Values estimated by a neural network for known or invented materials (not simulated directly)

melt-quenched amorphous Ge0.11Si0.15As0.74 by an ML model of a learned potential -> density 4.28 g/cc
melt-quenched amorphous In0.71Sn0.29O1.65 by ML-r²SCAN+rVV10 (remark: a learned potential made the glass) -> formation energy per atom (E_form) -1.77 eV/atom